# Approximate values from a learned model for known or invented materials (not simulated directly)

Cs8VAs14O3F in P1, No. 1 was studied in ML-r2SCAN+rVV10, where its bulk modulus B equals 12 GPa. C2H5Li2NO6S in Pna2_1, No. 33 was studied in ML-r2SCAN+rVV10, where its bulk modulus B equals 33 GPa.